Surrogate-model predictions for possibly hypothetical materials (not first-principles results)

## amorphous zirconium-cobalt-nickel (53 at.% Zr, 33 at.% Co and 14 at.% Ni)
ML-DFT (r2SCAN) results
remark: a learned potential made the glass
E_form: -0.1 eV atom⁻¹

## non-crystalline In-Mg-Ge-O (cation ratio In:Mg:Ge = 60:27:13)
ML-r2SCAN+rVV10 results
remark: a learned potential made the glass
E_form: -2.0 eV atom⁻¹

## non-crystalline Al-K-Zn-O (cation ratio Al:K:Zn = 58:29:13)
ML-r2SCAN+rVV10 results
remark: a learned potential made the glass
E_form: -2.8 eV atom⁻¹

## non-crystalline Al22.3Hf16.2O52.9N8.6
ML-r2SCAN+rVV10 results
remark: a learned potential made the glass
E_form: -3.1 eV atom⁻¹

## non-crystalline Al27.5Ca19.9O35.2N17.3
ML-r2SCAN+rVV10 results
remark: a learned potential made the glass
E_form: -2.6 eV atom⁻¹

## non-crystalline gallium-aluminum-selenium-sulfur (22 at.% Ga, 9 at.% Al, 40 at.% Se and 29 at.% S)
ML-r2SCAN+rVV10 results
remark: a learned potential made the glass
E_form: -0.5 eV atom⁻¹

## amorphous Mg45H55 at 1.716 g/cm³
ML-r2SCAN+rVV10 results
remark: a learned potential made the glass
E_form: -0.4 eV atom⁻¹

## non-crystalline arsenic-selenium-sulfur (31 at.% As, 31 at.% Se and 38 at.% S)
ML-r2SCAN+rVV10 results
remark: a learned potential made the glass
E_form: 0.0 eV atom⁻¹

## non-crystalline bismuth-silicon-selenium (7 at.% Bi, 42 at.% Si and 51 at.% Se)
ML-r2SCAN+rVV10 results
remark: a learned potential made the glass
E_form: -0.2 eV atom⁻¹

## non-crystalline tantalum-tungsten-boron-nitrogen (67 at.% Ta, 9 at.% W, 18 at.% B and 6 at.% N)
ML-DFT (r2SCAN) results
remark: a learned potential made the glass
E_form: -0.2 eV atom⁻¹

## amorphous molybdenum-platinum-zirconium-tungsten (49 at.% Mo, 30 at.% Pt, 15 at.% Zr and 6 at.% W)
ML-DFT (r2SCAN) results
remark: a learned potential made the glass
E_form: -0.1 eV atom⁻¹

## non-crystalline SiB0.383N0.283 (mass density 2.664 g cm⁻³)
ML-r2SCAN+rVV10 results
remark: a learned potential made the glass
E_form: 0.0 eV atom⁻¹